Estimated by a model fitted to DFT

crystal & method & remark & work of separation [J/m^2] \\
\hline
tetragonal NbPd$_{3}$(112)/hcp Lu(10$\bar{1}$0) & ML-estimated r2SCAN+rVV10 & - & 3.75 \\
Pm-3m CoGa(110) on Pnma Sr3SiO(100) & ML-estimated r2SCAN+rVV10 & this method failed a lab check: work of separation & 1.44 \\
Im-3m Fe(100) on Fm-3m YH2(110) & ML-estimated r2SCAN+rVV10 & - & 2.19 \\
fcc Ni(111)/hexagonal NiSb(10$\bar{1}$1) & ML-estimated r2SCAN+rVV10 & - & 2.95 \\
wurtzite-stannite Cu$_{2}$MgSiSe$_{4}$(010)/orthorhombic CaCl$_{2}$(010) & ML-estimated r2SCAN+rVV10 & - & 0.39 \\
hexagonal MoC(10$\bar{1}$0)/tetragonal KrF$_{2}$(101) & ML-estimated r2SCAN+rVV10 & this method failed a lab check: work of separation & 2.26 \\
CsCl-type PrCd(100)/cubic BaZrO$_{3}$(110) & ML-estimated r2SCAN+rVV10 & this method failed a lab check: work of separation & 1.4 \\
hexagonal AlB$_{2}$(0001)/cubic NaCl(100) & ML-estimated r2SCAN+rVV10 & this method failed a lab check: work of separation & 0.31 \\